{"compound": "Fe5Co3", "space_group": "P4/mmm", "method": "ML-r2SCAN meta-GGA", "unscreened plasma frequency [eV]": 6.03}
{"compound": "CaCo2GeO6", "space_group": "C2/m", "method": "ML-r²SCAN+rVV10", "m_e* [m_0]": 2.61}
{"compound": "triclinic FrNbZnBi₅", "space_group": "P1, triclinic", "method": "ML-r²SCAN+rVV10", "unscreened plasma frequency [eV]": 2.36}
{"compound": "tetragonal KSb₄F₁₃", "space_group": "I4̄, tetragonal", "method": "ML-r2SCAN meta-GGA", "ΔH_f [eV/atom]": -2.59}